# Surrogate-model predictions (not first-principles results)

## bilayer Sr2CuO2Br2
ML-r²SCAN+rVV10 results
remark: this method failed a lab check
energy per unit area required to separate the layers: 0.297 J/m^2

## orthorhombic magnesium diselenite in Pbcn, orthorhombic, carbon dopant on an oxygen site
ML-r²SCAN with HSE06 band edges results
remark: further charges may be stable
(+/0) thermodynamic transition level above the valence band edge: 2.17 eV

## SrTiO3 in Pnma, (100) surface, from the bulk band edges
ML-r2SCAN results
ionisation energy: 6.54 eV

## In0.375Ga0.625As/In0.4375Al0.5625As0.5P0.5 on InP(001)
ML-HSE06 + SOC results
remark: this method failed a lab check
Ec(second layer) - Ec(first layer): 0.72 eV

## orthorhombic Ir2Si(010) deposited on scheelite CaWO4(001)
ML-r²SCAN+rVV10 with HSE06 band edges results
remark: this method failed a lab check
Schottky barrier height for electrons: 1.32 eV

## Ge9Si14Sb20Te57 glass
ML-r²SCAN+D3 results
remark: a learned potential made the glass
predicted gap without tail states: 1.14 eV

## Rh in Fm-3m, dilute Ge solute
ML-r2SCAN results
solution energy referenced to the solute's elemental chemical potential: -0.80 eV

## oP10-CrB4(101) deposited on cubic BAs(110)
ML-r²SCAN+rVV10 with HSE06 band edges results
remark: this method failed a lab check
Schottky barrier height for electrons: 1.25 eV